ML estimates for possibly hypothetical materials (not first-principles results).

When TiAu4Zn3 (space group Pbcm) is calculated with ML-r²SCAN, the hyperbolic bandwidth is 0.00 eV.
We ran ML-r²SCAN on SrPt5Te2 (space group Immm) and found that its hyperbolic bandwidth is 0.00 eV.
When In8Te9 (space group R-3m) is calculated with ML-r2SCAN+rVV10, the hyperbolic bandwidth is 0.00 eV.
When Mg2AuIn2 (space group I4/mmm) is calculated with ML-r²SCAN, the hyperbolic bandwidth is 0.00 eV.
When TiZn2Sn (space group P4/mmm) is calculated with ML-r²SCAN, the hyperbolic bandwidth is 0.00 eV.
When Sr2VReO6 (space group P2/m) is calculated with ML-r2SCAN+U, the hyperbolic bandwidth is 0.25 eV.
When Th4SiGe3 (space group R-3m) is calculated with ML-r²SCAN, the hyperbolic bandwidth is 0.00 eV.
When NbRu6Ga5 (space group Immm) is calculated with ML-r²SCAN, the hyperbolic bandwidth is 0.00 eV.
We ran ML-r²SCAN on UCoGe2 (space group Immm) and found that its hyperbolic bandwidth is 0.00 eV.
When Mo2B9P13 (space group R3m) is calculated with ML-r²SCAN, the hyperbolic bandwidth is 0.00 eV.
When Co5Rh5W2 (space group Amm2) is calculated with ML-r2SCAN+rVV10, the hyperbolic bandwidth is 0.00 eV.
We ran ML-r²SCAN on La2Cu2In (space group Amm2) and found that its hyperbolic bandwidth is 0.00 eV.
We ran ML-r²SCAN on YMgNi4Pt3Au3 (space group C2/m) and found that its hyperbolic bandwidth is 0.00 eV.
When Hf12ZnGa4Fe7 (space group P4mm) is calculated with ML-r²SCAN, the hyperbolic bandwidth is 0.00 eV.
When MgScPtMn2 (space group P4/nmm) is calculated with ML-r²SCAN, the hyperbolic bandwidth is 0.00 eV.
When Pa2Fe3Co (space group R-3m) is calculated with ML-r²SCAN, the hyperbolic bandwidth is 0.00 eV.
When La7MnCo3Ge8C3 (space group Cc) is calculated with ML-r²SCAN, the hyperbolic bandwidth is 0.00 eV.
We ran ML-r²SCAN on WCo2 (space group Pnma) and found that its hyperbolic bandwidth is 0.00 eV.
We ran ML-r2SCAN+rVV10 on VBiS (space group I4/mmm) and found that its hyperbolic bandwidth is 0.17 eV.
When Rh8Pt2Co (space group C2/m) is calculated with ML-r²SCAN, the hyperbolic bandwidth is 0.00 eV.
When Y2Pt3Al5 (space group Ibam) is calculated with ML-r²SCAN, the hyperbolic bandwidth is 0.00 eV.
We ran ML-r²SCAN on Ca2AuGa3Al4 (space group P-4m2) and found that its hyperbolic bandwidth is 0.25 eV.
We ran ML-r2SCAN+rVV10 on Co2PtSe6 (space group P-31m) and found that its hyperbolic bandwidth is 0.00 eV.
When Ge7Co (space group Pmmm) is calculated with ML-r²SCAN, the hyperbolic bandwidth is 0.00 eV.
We ran ML-r²SCAN on Ta3NbNi12 (space group P4/mmm) and found that its hyperbolic bandwidth is 0.00 eV.
We ran ML-r²SCAN on Hg5Sn (space group R32) and found that its hyperbolic bandwidth is 0.00 eV.
When In3Fe (space group Pnma) is calculated with ML-r²SCAN, the hyperbolic bandwidth is 0.00 eV.
When Hf2AsGa3 (space group Amm2) is calculated with ML-r²SCAN, the hyperbolic bandwidth is 0.00 eV.
When Ru2CrZn (space group Pmm2) is calculated with ML-r²SCAN, the hyperbolic bandwidth is 0.00 eV.
We ran ML-r²SCAN on CaLa3 (space group P-6m2) and found that its hyperbolic bandwidth is 0.00 eV.
We ran ML-r²SCAN on Cu2RhSn (space group P4/mmm) and found that its hyperbolic bandwidth is 0.00 eV.
We ran ML-r²SCAN on LaCo2Al2 (space group Fddd) and found that its hyperbolic bandwidth is 0.00 eV.